Estimates from a network trained on simulations for materials that may not exist (not first-principles results).

[ML-DFT (r2SCAN)] NaBa2WO4N (C2/c, #15): estimated band gap = 3.3 eV
[ML-r²SCAN+rVV10 with HSE06 band edges] ZnTiO3 (0001) covered by Bi (0001): electron barrier = 2.3 eV
[ML-RPBE] V-Cu-Al compound V6CuAl (P4/mmm, #123), (112) face: adsorption energy of H by RPBE = -0.9 eV
[ML-DFT (r2SCAN)] La3YMg4Cu4Ag4 (R3m, #160): resistivity at 300 K = 50 μΩ cm
[ML-r²SCAN with HSE06 band edges] Sc5Sn3 contact to AlGaAs2 (110) (remark: this method failed a lab check): electron barrier = 0.7 eV
[an ML model of a learned potential] amorphous As28Ga17Ge7Te27S21: density = 4.6 g/cm³
[ML-r²SCAN with HSE06's shift] non-crystalline Al0.36Hf0.33La0.31O0.68N0.66 (remark: a learned potential made the glass; this method failed a lab check): estimated Tauc gap = 3.5 eV
[an ML model of a dielectric-dependent hybrid+SOC] BaZrO3/La0.5Bi0.5Al0.25Lu0.75O3 heterojunction on a (001) BaSn0.25Ti0.75O3 substrate (remark: this method failed a lab check): electron barrier from the first layer into the second = 0.0 eV
[ML-r²SCAN with HSE06 band edges] YSe on InGaAs2(001) (remark: this method failed a lab check): electron barrier = -0.1 eV
[ML-r²SCAN+rVV10] thallium cadmium tin selenide Tl2CdSnSe4 (I-42m, #121), (110) face: ionization potential = 4.7 eV
[ML-DFT (PBEsol)] Mn-Tc compound MnTc (Pm-3m, #221): estimated band gap = 0.0 eV
[ML-DFT (r2SCAN)] Sc5Si3 contact to CdSe (0001): interface energy = -1.2 J/m²